Output of a DFT surrogate for materials that may not exist (not simulated directly):

When Al₀.₇₅Ga₀.₂₅As₀.₉₃₇₅Sb₀.₀₆₂₅/indium arsenide, strained to GaAs (001) is calculated with ML-HSE06+SOC (remark: this method failed a lab check), the ΔE_c (second layer relative to the first layer) is -0.86 eV.
We ran ML-HSE06+SOC on SiGe (Ge fraction 0.90625)/SiSn (Sn fraction 0.0625), strained to Si₀.₂₅Ge₀.₇₅ (001) (remark: this method failed a lab check) and found that its ΔE_c (second layer relative to the first layer) is -0.62 eV.
When germanium/ZnSSe (Se fraction 0.5625), strained to Si₀.₀₃₁₂₅Ge₀.₈₄₃₇₅Sn₀.₁₂₅ (001) is calculated with ML-HSE06+SOC (remark: this method failed a lab check), the ΔE_c (second layer relative to the first layer) is 0.20 eV.
We ran ML-HSE06+SOC on InAs0.1875P0.8125/InP on In0.625Al0.375As(001) (remark: this method failed a lab check) and found that its ΔE_c (second layer relative to the first layer) is 0.09 eV.